Estimated by a model fitted to DFT

Sn (110) [I4_1/amd] with a Pt (100) [Fm-3m] overlayer was studied in ML-predicted r²SCAN+rVV10, where its work per unit area to separate the interface into two free surfaces equals 3.79 J m⁻². Within ML-predicted r²SCAN+rVV10, Rb2Se3 (110) [Cmc2_1] with a NiGe (011) [Pnma] overlayer (remark: this method failed a lab check: work of separation) is found to have a work per unit area to separate the interface into two free surfaces of 0.58 J m⁻². CaSb2O6 (10-12) [P-31m] with a CdCN2 (01-12) [R-3m] overlayer was studied in ML-predicted r²SCAN+rVV10, where its work per unit area to separate the interface into two free surfaces equals 0.92 J m⁻². Within ML-predicted r²SCAN+rVV10, PbTi3O7 (100) [P2_1/m] with a CoAl (110) [Pm-3m] overlayer (remark: this method failed a lab check: work of separation) is found to have a work per unit area to separate the interface into two free surfaces of 1.04 J m⁻². Ni (100) [Fm-3m] with a La2BiO2 (101) [I4/mmm] overlayer was studied in ML-predicted r²SCAN+rVV10, where its work per unit area to separate the interface into two free surfaces equals 2.2 J m⁻². Within ML-predicted r²SCAN+rVV10, RbAu (110) [Pm-3m] with a CoGe2 (201) [Cmce] overlayer (remark: this method failed a lab check: work of separation) is found to have a work per unit area to separate the interface into two free surfaces of 0.93 J m⁻². the LaAlO3 (11−20)–CoAl (110) interface was studied in ML-predicted r²SCAN+rVV10 (remark: this method failed a lab check: a work of adhesion's change between two substrates), where its reversible work per unit area to separate the interface into two free surfaces equals 1.33 J m⁻². FePd (001) [P4/mmm] with a Ni3Si (110) [Pm-3m] overlayer was studied in ML-predicted r²SCAN+rVV10, where its work per unit area to separate the interface into two free surfaces equals 4.85 J m⁻². MgPd (110) [Pm-3m] with a MgB2 (10-11) [P6/mmm] overlayer was studied in ML-predicted r²SCAN+rVV10, where its work per unit area to separate the interface into two free surfaces equals 2.45 J m⁻². the HfGeO4 (112)–Sr (001) interface was studied in ML-predicted r²SCAN+rVV10 (remark: this method failed a lab check: a work of adhesion's change between two substrates), where its reversible work per unit area to separate the interface into two free surfaces equals 2.36 J m⁻². Ni3Si (100) [Pm-3m] with a NiAl (111) [Pm-3m] overlayer was studied in ML-predicted r²SCAN+rVV10, where its work per unit area to separate the interface into two free surfaces equals 4.35 J m⁻². Within ML-predicted r²SCAN+rVV10, ZrW2 (100) [Fd-3m] with an Ag (100) [Fm-3m] overlayer is found to have a work per unit area to separate the interface into two free surfaces of 3.02 J m⁻². Within ML-predicted r²SCAN+rVV10, SrHfO3 (001) [Pnma] with a NdGa2 (10-11) [P6/mmm] overlayer (remark: this method failed a lab check: work of separation) is found to have a work per unit area to separate the interface into two free surfaces of 1.66 J m⁻². Within ML-predicted r²SCAN+rVV10, RbHoSe2 (0001) [R-3m] with a KYS2 (10-11) [R-3m] overlayer is found to have a work per unit area to separate the interface into two free surfaces of 0.64 J m⁻². Within ML-predicted r²SCAN+rVV10, PtAl (100) [P2_13] with a Hf (10-10) [P6_3/mmc] overlayer is found to have a work per unit area to separate the interface into two free surfaces of 3.58 J m⁻². Within ML-predicted r²SCAN+rVV10, F-43m ZnS(111)A on P63/mmc Li3As(0001) is found to have a work per unit area to separate the interface into two free surfaces of 0.97 J m⁻².